AlH6Tb (#88) was studied in ML-HSE06 hybrid DFT, where its high-frequency dielectric constant equals 5.27. C4H11N9O8 (P-1) was studied in ML-r2SCAN+U, where its high-frequency dielectric constant equals 2.86.